Pm-3m NiAl(111) on P-4m2 InGaSb2(100) [zincblende (110)]
functional: ML-r2SCAN+rVV10 with HSE06 band edges
remark: this method failed a lab check
electron barrier: -0.06 eV

Ag4Ge (I4/m)
functional: ML-r2SCAN
shear modulus: 21.8 GPa

BaLaBiO4 (Imma, orthorhombic), Vac_O, at the chemical potential limit most favorable to the defect
functional: ML-r2SCAN with HSE06 band edges
remark: further charges may be stable
formation energy with Fermi level in mid gap: 1.13 eV

HfTe (Pmmn)
functional: ML-r2SCAN
plasma frequency: 2.26 eV

amorphous SiO2/HfO2 with an oxide layer of 75% Zr and 25% V
functional: ML-r2SCAN
remark: a learned potential made the glass; this method failed a lab check; the HfO2 is largely crystalline
threshold shift: -0.144 V

Pd7Ge5 (P-1, triclinic)
functional: ML-r2SCAN
estimated band gap: 0.00 eV

Li3Zr12O8N8 (R-3m, rhombohedral)
functional: ML-r2SCAN
remark: without LO-TO splitting
highest zone-center phonon: 654 cm⁻¹

crystalline Ta3WC4–ZrO2 interface
functional: ML-r2SCAN
remark: a learned potential made the glass; this method failed a lab check
effective work function: 3.94 eV

C2/c SrAl4O7(110) on P-3m1 Pr2O2S(01-11)
functional: ML-r2SCAN+rVV10 with HSE06 band edges
remark: 4f levels left out
valence offset (film less substrate): -1.31 eV

Lu3Y2Ga3O12 (Ia-3d, cubic)
functional: ML-HSE06
estimated band gap: 5.13 eV

ScRh3(111)/Rb2PbCl6(111) interface
functional: ML-r2SCAN+rVV10 with HSE06 band edges
remark: this method failed a lab check
electron barrier: -0.38 eV

K2InP (R-3m, rhombohedral)
functional: ML-r2SCAN
formation energy: -0.39 eV per atom